Approximate values from a learned model for possibly hypothetical materials.

Compound & Symmetry & Method & Remark & Result \\
\hline
Ru2B3 on SiGe(001) & - & ML-r2SCAN & - & energy per unit interface area 1.11 J/m2 \\
cubic Ir$_8$In(100) surface & Pm$\bar{3}$m & ML-r2SCAN & - & surface energy σ 2.43 J/m2 \\
trigonal Na$_8$V$_9$N$_{18}$(0001) surface & P$\bar{3}$1m & ML-r2SCAN & - & electron work function 2.68 eV \\
NaTa0.25Sb0.75O3/SrHfO3 on SrTiO3(001) & - & an ML model of a dielectric-dependent hybrid + spin-orbit coupling & this method failed a lab check & ΔE$_c$ (SrHfO$_3$ relative to NaTa$_{0.25}$Sb$_{0.75}$O$_3$) 2.45 eV \\
CuPd(110) on top of Ca-ended CaZrO$_3$(010) (orthorhombic perovskite type) & - & ML-r²SCAN+rVV10 with HSE06 band edges & - & E$_c$ − E$_F$ at the interface 2.54 eV \\
Cs$_2$O(0001) [R$\bar{3}$m] deposited on InBO$_3$(10$\bar{1}$4) [R$\bar{3}$c] & - & ML-r²SCAN+rVV10 with HSE06 band edges & - & ΔE$_v$ (Cs$_2$O relative to InBO$_3$) 4.17 eV \\
Ni(001) on top of MoO$_2$(010) (tugarinovite type) & - & ML-r²SCAN+rVV10 & this method failed a lab check & work of separation (WoS) 2.27 J/m2 \\
tetragonal ordered In$_{0.4}$Al$_{2.6}$Ti(113) surface & P4/mmm & ML-r2SCAN & - & surface energy σ 1.32 J/m2 \\
rhombohedral C$_{18}$H$_{24}$FeN$_{14}$O$_6$ & R$\bar{3}$ & ML-r²SCAN+rVV10 & - & hole effective mass 22.5 m_e \\
Li$_2$O(111) [Fm$\bar{3}$m] deposited on NaHoS$_2$(10$\bar{1}$4) [R$\bar{3}$m] & - & ML-r²SCAN+rVV10 with HSE06 band edges & 4f levels left out & ΔE$_v$ (Li$_2$O relative to NaHoS$_2$) -1.00 eV \\
orthorhombic Ag$_2$SnGeO$_4$ & Pmn2$_1$ & ML-r2SCAN & - & total (electronic + ionic) dielectric constant 12.8 \\
tetragonal TbVH$_{16}$C$_{11}$O$_{10}$ & I4$_1$/a & ML-r2SCAN & - & direction-averaged phonon thermal conductivity of the isotopically pure crystal at 300 K from the Boltzmann transport equation with r2SCAN 1.18 W/m·K \\